These calculated values have been blurred a little, so none is exact

HfO2 (Pca21), Al on Hf's site next to F on O's site
functional: approximate HSE06
donor level (+/0) above E_v: 0.56 eV

orthorhombic nickel monosilicide, vacancy-mediated Co diffusion on the Ni sublattice
functional: approximate r²SCAN
barrier to migration in the [0 1 0] direction: 2.84 eV

IGZO (P2/m, #10), complex of antisite Ga on the Zn sublattice and a Li atom occupying a Zn lattice site (Ga_Zn–Li_Zn), compositionally ordered alloy
functional: approximate HSE06
E_bind (E_F at the CBM, energy cost of separating the pair): 0.62 eV

rutile titanium dioxide, complex of a F atom occupying an O lattice site and an O monovacancy (F_O–V_O)
functional: approximate HSE06
remark: sensitive to the host's soft mode; F_O–v_O(+3) may not be converged
E_bind (F_O^+ + V_O^2+ -> (F_O-V_O)^3+, energy cost of separating the pair): 0.12 eV

wurtzite aluminum nitride, complex of a Be atom occupying an Al lattice site and a Be atom occupying an Al lattice site (Be_Al–Be_Al)
functional: approximate HSE06
remark: the host may rearrange around Be_Al–Be_Al(+1)
E_bind (Be_Al^0 + Be_Al^0 + h⁺ -> (Be_Al-Be_Al)^+, energy cost of separating the pair): 1.04 eV

cubic indium oxide, complex of a Sn atom occupying an In lattice site and an O monovacancy (Sn_In–V_O)
functional: approximate HSE06
E_bind (neutral pair from neutral constituents, energy cost of separating the pair): 0.03 eV

hexagonal lanthanum oxide, complex of a Si atom occupying a La lattice site and a Zr atom occupying a La lattice site (Si_La–Zr_La)
functional: approximate HSE06
remark: the host may rearrange around Si_La–Zr_La(0); a level of Zr_La(0) may be missing
E_bind (neutral pair from neutral constituents, energy cost of separating the pair): 0.81 eV

diamond-cubic silicon, migration of the Cl interstitial, charge state +1
functional: approximate r²SCAN
remark: The program warned of excitonic_instability at the lowest form or on the highest hop, so an electronic state may not be the lowest; At the highest saddle the closed shell isn't the lowest electronic state
migration barrier in all three dimensions: 1.92 eV

monoclinic gallium oxide, complex of a Be atom occupying a Ga lattice site and an In atom occupying a Ga lattice site (Be_Ga–In_Ga)
functional: approximate HSE06
acceptor ionization energy (0/-): 1.17 eV

ordered Hf0.5Zr0.5O2 (Pc, #7), complex of a Mg atom occupying a Hf lattice site and a Ta atom occupying a Hf lattice site (Mg_Hf–Ta_Hf), compositionally ordered alloy
functional: approximate HSE06
remark: the host may rearrange around Mg_Hf–Ta_Hf(+2); the host may rearrange around Mg_Hf–Ta_Hf(+1)
double donor level (2+/+) above E_v: 0.17 eV

alpha-quartz SiO2 (P3221), B on Si's site next to Sn on Si's site
functional: approximate HSE06
E_bind (B_Si^0 + Sn_Si^0 -> (B_Si-Sn_Si)^0, energy cost of separating the pair): 0.29 eV

rutile tin dioxide, migration of the W interstitial, charge state +3, unpaired electrons: 1
functional: approximate r²SCAN
remark: r2SCAN's barrier changed by +0.36 eV from the smaller supercell to the larger, so it may not be converged in the cell's size; In r2SCAN, at the lowest form, a mostly filled level lies 0.40 eV above the host's conduction edge, so with that method's gap the defect may not hold this charge there
energy barrier for migration within the (0 0 1) plane: 1.48 eV

zinc-blende SiGe (F-43m), P on Si's site next to a vacancy of Ge, an ordered alloy
functional: approximate HSE06
remark: P_Si–v_Ge(0) can rearrange into a lower defect; P_Si–v_Ge(-1) can rearrange into a lower defect
acceptor ionization energy (0/-): -0.04 eV

wurtzite beryllium oxide, migration of the S interstitial, charge state -2
functional: approximate r²SCAN
migration barrier in all three dimensions: 3.44 eV

zinc-blende gallium phosphide (F-43m, #216), complex of an O atom occupying a P lattice site and a Te atom occupying a P lattice site (O_P–Te_P)
functional: approximate HSE06
remark: the host may rearrange around O_P–Te_P(0)
E_bind (O_P^- + Te_P^+ -> (O_P-Te_P)^0, energy cost of separating the pair): 1.52 eV

2H-WSe2 (P63/mmc), vacancy of Se next to interstitial H
functional: approximate HSE06
acceptor level (0/-) below E_c: 0.55 eV

α-Al2O3 (R-3c), C on O's site next to a vacancy of O
functional: approximate HSE06
E_bind (neutral pair from neutral constituents, energy cost of separating the pair): 1.93 eV

zinc-blende indium phosphide (F-43m, #216), complex of a C atom occupying a P lattice site and antisite P on the In sublattice (C_P–P_In)
functional: approximate HSE06
E_bind (C_P^- + P_In^+ -> (C_P-P_In)^0, energy cost of separating the pair): 0.94 eV

zinc-blende GaAs (F-43m), C on As's site next to Ga on As's site
functional: approximate HSE06
E_bind (C_As^- + Ga_As^0 -> (C_As-Ga_As)^-, energy cost of separating the pair): 0.03 eV

wurtzite GaN (P63mc), B on Ga's site next to Zn on Ga's site
functional: approximate HSE06
acceptor ionization energy (0/-): 0.28 eV

sinoite (disilicon dinitride oxide), complex of a F atom occupying an O lattice site and an O monovacancy (F_O–V_O)
functional: approximate HSE06
E_bind (F_O^+ + V_O^2+ -> (F_O-V_O)^3+, energy cost of separating the pair): -0.82 eV

h-boron nitride, complex of an Al atom occupying a B lattice site and a Si atom occupying a B lattice site (Al_B–Si_B)
functional: approximate HSE06
donor level (+/0) above E_v: 3.67 eV

4H-silicon carbide, complex of an As atom occupying a Si lattice site and a Sc atom occupying a Si lattice site (As_Si–Sc_Si)
functional: approximate HSE06
donor level (+/0) above E_v: 0.12 eV

ordered zinc-blende In0.5Ga0.5As, migration of the Cu interstitial, charge state +1
functional: approximate HSE06
remark: The lowest form's or the saddle's largest moves, in the smaller cell and then in HSE06, add up to over 0.8 Å, so HSE06's value is less sure
energy barrier for migration within the (0 0 1) plane: 0.64 eV